Estimates, from a fitted model

Columns: ML-estimated energy gap [eV]; ML-estimated shear modulus μ [GPa]
Mn1 O1 P1 = 1.43 63
tetragonal Zn1.12Be1.88P2 (No. 137) = 1.65 61
K6Ta2.2Nb1.8S25 = 1.98 11.1
MnS0.8Se1.2 = 1.63 32.5
rhombohedral La4Ge3Se5.7S0.3O6 (No. 148) = 2.49 28.3
Zn0.01Ga0.99Sb0.99Se0.01 = 0.71 32.5
cubic Cd0.8Cu0.2O (No. 225) = 1.96 42.5
Ca2 Ge5 N8 = 3.16 74